# Values estimated by a neural network

When MnZrPt (space group P63/mmc) is calculated with ML-DFT-r2SCAN, the reflectance dip wavelength is 474 nm. We ran ML-DFT-r2SCAN on orthorhombic Sc4RhPd (space group Cmmm) and found that its average interband contribution to Im(ε) in the 800–2500 nm range is 34.4. When cubic TbGa3B (space group Pm-3m) is calculated with ML-DFT-r2SCAN, the unscreened Drude ħω_p is 5.76 eV. When rhombohedral Cr2Cu9SiGe (space group R-3) is calculated with ML-DFT-r2SCAN, the μ0M is 0.004 T. We ran ML-DFT-r2SCAN on hexagonal MgIrAl (space group P-62m) and found that its total DOS at the Fermi energy calculated with SOC is 0.313 per eV per atom. We ran ML-DFT-r2SCAN on triclinic Na3Y15Hf5Ti9 (space group P-1) and found that its DOS(EF) is 0.81 per eV per atom. We ran ML-r2SCAN+rVV10 on Na2MnSnTe4 (space group I-42m) (at 300 K) and found that its κ-weighted median phonon relaxation time is 6.7 ps. When monoclinic K14Rb14Zr7Po28P2Pt (space group P21) is calculated with ML-DFT-r2SCAN, the Poisson's ratio is 0.289.